Values estimated by a neural network for real and hypothetical materials (not calculations).

ML-r²SCAN+rVV10 run on PtAu2In2Bi2 intermetallic (space group C2/m) finished: plasma frequency = 5.28 eV
ML-r²SCAN+rVV10 run on MoMnTeO6 homobilayer (remark: this method failed a lab check) finished: work of separation = 0.541 J/m²
an ML model of a dielectric-dependent hybrid + SOC run on potassium niobate–BiGaO3 heterointerface, pseudomorphic on BiScO3(001) (remark: this method failed a lab check) finished: electron barrier from the first layer into the second = 0.82 eV
ML-r²SCAN+rVV10 run on zirconium palladium lead oxide (ZrPd7Pb9O19) (space group Pccm) finished: predicted band gap = 0.19 eV
ML-r²SCAN+rVV10 with HSE06 band edges run on tetragonal Sr2ZnN2 (001) on top of monoclinic copper germanium selenide (010) finished: valence offset (film less substrate) = 0.05 eV
ML-HSE06 run on lithium copper aluminum sulfide (LiCuAl2S4) (space group P1) finished: electronic permittivity = 4.64
ML-r²SCAN+U run on LuAlO4 (space group I4122) (remark: without LO-TO splitting) finished: top optical phonon = 959 cm⁻¹
ML-RPBE run on rubidium protactinium arsenide (RbPaAs2) (space group R-3m), (11-20) slab finished: adsorption energy of H by RPBE = 0.12 eV